Task: estimate the ML-r²SCAN+rVV10 result for a PrPt₂(100) (Fd3̄m)/Bi₂Se₃(0001) (R3̄m) junction (remark: this method failed a lab check).
Answer: work of separation (WoS) 1.83 J m⁻²

Q: What does ML-r²SCAN+rVV10 give for an InSe(0001) (P6₃/mmc)/Ag₂BaGeS₄(100) (I4̄2m) junction (remark: this method failed a lab check)?
A: The work of separation (WoS) is 0.22 J m⁻².

Task: estimate the ML-r²SCAN+rVV10 result for a SrF₂(111) (Fm3̄m)/GeTe(112̄0) (R3m) junction (remark: this method failed a lab check).
Answer: work of separation (WoS) 0.25 J m⁻²

Task: estimate the ML-r²SCAN+rVV10 result for a HgCdTe₂(100) (P4̄m2) [zincblende (110)]/C(110) (Fd3̄m) junction, fit 2 (remark: this method failed a lab check).
Answer: work of separation (WoS) 1.44 J m⁻²

Task: estimate the ML-r²SCAN+rVV10 result for a Li₂O(111) (Fm3̄m)/Cu₂CdGeS₄(110) (Pmn2₁) junction (remark: this method failed a lab check).
Answer: work of separation (WoS) 0.43 J m⁻²

Task: estimate the ML-r²SCAN+rVV10 result for a TlSe(110) (I4/mcm)/CaMoO₄(001) (I4₁/a) junction (remark: this method failed a lab check).
Answer: work of separation (WoS) 0.27 J m⁻²

Q: What does ML-r²SCAN+rVV10 give for Fm-3m LiI(111) on P-3m1 Mg3Sb2(01-11), fit 3 (remark: this method failed a lab check)?
A: The work of separation (WoS) is 0.49 J m⁻².

Q: What does ML-r²SCAN+rVV10 give for a SrV₂O₆(001) (Pnma)/AlAs(110) (F4̄3m) junction (remark: this method failed a lab check)?
A: The work of separation (WoS) is 0.78 J m⁻².

Q: What does ML-r²SCAN+rVV10 give for a MgAu(110) (Pm3̄m)/Cr₂O₃(011̄2) (R3̄c) junction, fit 2 (remark: this method failed a lab check)?
A: The work of separation (WoS) is 1.45 J m⁻².

Task: estimate the ML-r²SCAN+rVV10 result for a FeCo(110) (Pm3̄m)/Ge(110) (Fd3̄m) junction (remark: this method failed a lab check).
Answer: work of separation (WoS) 3.04 J m⁻²

Q: What does ML-r²SCAN+rVV10 give for a Ru₂B₃(101̄0) (P6₃/mmc)/GaN(101̄0) (P6₃mc) junction (remark: this method failed a lab check)?
A: The work of separation (WoS) is 2.65 J m⁻².

Q: What does ML-r²SCAN+rVV10 give for Fm-3m Au(111) on Pm-3m KHgF3(110) (remark: this method failed a lab check)?
A: The work of separation (WoS) is 0.80 J m⁻².

Q: What does ML-r²SCAN+rVV10 give for a BaAl₂O₄(0001) (P6₃22)/SrY₂O₄(100) (Pnma) junction (remark: this method failed a lab check)?
A: The work of separation (WoS) is 1.94 J m⁻².

Q: What does ML-r²SCAN+rVV10 give for P6/mmm NbB2(10-11) on Im-3m Nb(111) (remark: this method failed a lab check)?
A: The work of separation (WoS) is 3.83 J m⁻².

Task: estimate the ML-r²SCAN+rVV10 result for a Pd₇Se₂(001) (P2₁/c)/GdAlO₃(001) (Pnma) junction (remark: this method failed a lab check).
Answer: work of separation (WoS) 1.31 J m⁻²

Q: What does ML-r²SCAN+rVV10 give for a LiGa(110) (Fd3̄m)/HfS₃(001) (P2₁/m) junction (remark: this method failed a lab check)?
A: The work of separation (WoS) is 0.86 J m⁻².